Note: every value here is a machine-learned estimate of the named method's result; none was calculated or measured. Some random noise has been added.

For the Tl/Ge(111) interface with the Be-on-Ge substitution (remark: an idealized interface), the estimated r2SCAN segregation energy (final minus initial energy as the dopant leaves the semiconductor interior for the best interface site) is -0.5 eV.
In the estimated r2SCAN description of an interface between Cr3Si (A15) and Si(001) containing Al at an interstitial site (remark: an idealized interface), the interfacial segregation energy is about -2.4 eV.
Applied to interstitial vanadium at the interface between Zr2Cu and Si(001) (remark: an idealized interface), estimated r2SCAN gives the dopant segregation energy (positive if the dopant prefers the semiconductor interior to every interface site) as about -2.0 eV.
As for the B interstitial located at the Ge(110)/In boundary (remark: an idealized interface), the best-site segregation energy with estimated r2SCAN comes out at about -2.3 eV.
Next is the C_Si substitutional defect at the interface of TiGe2 on SiGe(001) (remark: an idealized interface), where estimated r2SCAN puts the segregation energy per dopant atom at -0.9 eV.
The value we adopt for the estimated r2SCAN segregation energy of S substituting for Ge at the NiGa (CsCl type)/Ge(001) interface (remark: an idealized interface) is about -1.9 eV.
Note that the estimated r2SCAN bulk-to-interface segregation energy for the Au interstitial at the interface of Si(001) with an overlayer of WGe2 (remark: an idealized interface) is -2.18 eV.
The short answer is that the estimated r2SCAN interfacial dopant segregation energy for the H_i defect at the buried interface of NbPtSi (relaxed from COD 1522281)-covered Si(001) (remark: an idealized interface) is -0.5 eV.
The estimated r2SCAN prediction for the solute segregation energy (energy with the dopant at its preferred interface site less that with it in the semiconductor) of the Te-on-Ge substitution at an interface site in the Hf5Si3/Ge(111) stack (remark: an idealized interface) is -1.9 eV.
[estimated r2SCAN] The best-site segregation energy (interface minus semiconductor interior) for an interstitial Pt atom at the boundary between Si(001) and a film of amorphous TiO2 (remark: an idealized interface; a learned potential made the glass) is -1.8 eV.
The interfacial dopant segregation energy for an extra Ti atom between lattice sites at the boundary between Ge(110) and a film of Cu (remark: an idealized interface), according to estimated r2SCAN, is about -2.18 eV.
System: interstitial H where C49-TiSi2 meets SiGe(001) (remark: an idealized interface); functional: estimated r2SCAN; interface segregation energy: -1.2 eV.
Our estimated r2SCAN estimate of the solute segregation energy (energy with the dopant at its preferred interface site less that with it in the semiconductor) for Zn occupying one Si site at the boundary between Si(110) and a film of Nb2Se3 (relaxed from COD 2107255) (remark: an idealized interface) is -1.7 eV.
Property: segregation energy per dopant atom; system: the amorphous Y2Zr2O7/Si3Ge(001) heterointerface hosting Zn occupying one Si site (remark: an idealized interface; a learned potential made the glass); estimated r2SCAN value: -0.7 eV.
Estimated r2SCAN puts the segregation energy for Na at an interstitial site in the interfacial region of RhSi (FeSi type)/Ge(110) (remark: an idealized interface) at about -1.3 eV.
Estimated segregation energy per atom (most stable interface position minus a position inside the semiconductor) for the Mn_i defect at the interface of Nb3Ge on Si(001) (remark: an idealized interface) (estimated r2SCAN): about -2.9 eV.
In the case of the HfH2/Si(001) interface with a single Sc interstitial (remark: an idealized interface), the segregation energy (final minus initial energy as the dopant leaves the semiconductor interior for the best interface site) from estimated r2SCAN is -2.0 eV.
For the best-site segregation energy of the Pt3Sn (relaxed from COD 1523555)/Si(001) heterointerface hosting one Zn atom in an interstitial position (remark: an idealized interface), estimated r2SCAN yields about -2.2 eV.
